Estimates from a network trained on simulations for possibly hypothetical materials (not first-principles results)

With ML-r2SCAN with HSE06's shift, we obtain for amorphous As34Se55Nb11 (remark: a learned potential made the glass; this method failed a lab check) an estimated Tauc gap of 1.41 eV.